Learned estimates of DFT results for materials that may not exist (not calculations).

Calculations on K3TlIn2Br6 (C2/m) with ML-r2SCAN+rVV10 yield a hole effective mass mh* of 2.8 m_e.

With ML-r2SCAN, we obtain for the (0001) surface plane of Zr4Mn6W2Se13 (R3) a surface energy of 0.4 J m⁻².